Approximate values from a learned model for materials that may not exist:

| Crystal | Space group | System | Functional | Remark | Result |
|---|---|---|---|---|---|
| cubic SrAl4Ag | F-43m | - | ML-r2SCAN | without LO-TO splitting | highest phonon wavenumber at q = 0 (without LO–TO splitting) 331 cm⁻¹ |
| Al3Sc (111)/Pb-terminated PbTiO3 (100) | - | - | ML-r²SCAN+rVV10 with HSE06 band edges | - | φBn 0.80 eV |
| orthorhombic Cs2ZnSiSe4 | Pmn2_1 | - | ML-r2SCAN | - | static dielectric constant ε0 7.7 |
| KTaO3/YAl0.5Lu0.5O3 on a (001) AgNbO3 substrate | - | - | an ML model of a dielectric-dependent hybrid with spin–orbit coupling | this method failed a lab check | valence-band offset (first layer minus the second layer) -0.32 eV |
| tetragonal MgMn2F6(100) slab | P4_2/mnm | from the bulk band edges | ML-r²SCAN+U | - | VBM depth below vacuum 7.45 eV |
| monolayer WS2 on ZrTe2 | - | - | ML-r²SCAN+rVV10 | - | unrelaxed W_sep 0.27 J m⁻² |
| hexagonal LaAg3Sn2 | P6/mmm | - | ML-r²SCAN+rVV10 | - | compression modulus 78 GPa |
| orthorhombic Y2AlB2(001) slab | Immm | - | ML-r2SCAN | - | work function φ 2.66 eV |
| K2Pb(SO4)2 | R-3m | Bi on Pb's site | ML-HSE06 | further charges may be stable | transition level ε(0/+1) measured from the VBM 4.21 eV |
| Ni with Au in solid solution (700 K) | - | - | ML-r2SCAN | - | free energy of solute segregation to grain boundaries -0.60 eV |
| non-crystalline Ge0.63As0.13Se0.24 | - | - | ML-r²SCAN+rVV10 | a learned potential made the glass | mass density (ρ) 4.99 g/cm^3 |
| bilayer FePS3 | - | - | ML-r²SCAN+rVV10 | this method failed a lab check | work of adhesion (Wad) 0.269 J m⁻² |
| non-crystalline La0.71P0.29O1.79 | - | - | ML-r²SCAN with HSE06's shift | a learned potential made the glass; this method failed a lab check | estimated Tauc gap 5.68 eV |
| tetragonal Hf3Mn2Ag(101) slab | P4/mmm | - | an ML model of the study of adsorption in HSE06+D4 (starting from r²SCAN's structures) | - | E_ads(F) from HSE06+D4 -2.66 eV |
| monoclinic FeNi6Cu3 | P2_1/m | - | ML-r2SCAN | - | heat of formation 0.00 eV per atom |
| BaFeB4O8(OH)·H2O | P-1 | - | ML-r2SCAN | - | heat of formation -2.24 eV per atom |
| Fm-3m Li2Se (111)/R-3 ZnPdF6 (0001) heterointerface | - | - | ML-r²SCAN+rVV10 with HSE06 band edges | - | valence-band offset (film minus the substrate) 2.82 eV |
| orthorhombic Ti2Co2Ga | Immm | - | ML-r2SCAN | - | electron-phonon resistivity at 300 K 43.3 μΩ-cm |
| tetragonal Ca6Mg3Sc2GaO3 | P4/mbm | - | ML-r2SCAN | - | compression modulus 55 GPa |
| CaMgS2 | P3m1 | S on Mg's site | ML-r²SCAN with HSE06 band edges | further charges may be stable | transition level ε(0/+1) measured from the VBM 1.04 eV |
| monoclinic Ca5MgS6(312) slab | C2/m | - | ML-r2SCAN | - | VBM depth below vacuum 5.13 eV |
| TaO(PO4) | Pna21 | temperature: 300 | ML-r²SCAN+rVV10 | - | isotopically pure average lattice thermal conductivity at 300 K (r2SCAN, BTE) 2.46 W/m·K |
| Bi (0001)/LaInO3 (010) | - | - | ML-r²SCAN+rVV10 with HSE06 band edges | - | φBn 1.57 eV |
| monoclinic Al21In4Ga7P32 | Cm | - | ML-r2SCAN | - | orientation-averaged linear expansion coefficient α(300 K) 4.2 ppm/°C |
| AlAs0.5Sb0.5/Zn0.5Cd0.5Se0.5625Te0.4375 on a (001) In0.75Ga0.25Sb substrate | - | - | ML-HSE06 with spin–orbit coupling | this method failed a lab check | conduction-band offset (second layer minus the first layer) -0.30 eV |
| Ba3Sr9Co4Ir4O24 | C2/c | neutral Ba vacancy, Ba-rich | ML-r²SCAN+U | - | E_f 5.86 eV |
| monoclinic Cr2P3O10 | P2_1/m | - | ML-r²SCAN+U | - | compression modulus 91 GPa |
| SnGeSeS | Pmn21 | - | ML-HSE06 with spin–orbit coupling | - | me* 0.32 m_e |
| Bi(0001) on LaAlO3(11−20) (rhombohedral perovskite structure) | - | - | ML-r²SCAN+rVV10 with HSE06 band edges | - | φBn 1.85 eV |
| Zr3TiPd18Au2 | Cmmm | - | ML-r2SCAN | - | heat of formation -0.60 eV per atom |
| orthorhombic ZnSiN2 | Pna2_1 | S atom occupying a N lattice site (SN) | ML-HSE06 | further charges may be stable | transition level ε(0/+1) measured from the VBM 4.69 eV |
| tetragonal Sr2PtO3 | P-4 | - | ML-r²SCAN+rVV10, without spin-orbit coupling, over all directions | - | me* 0.61 m_e |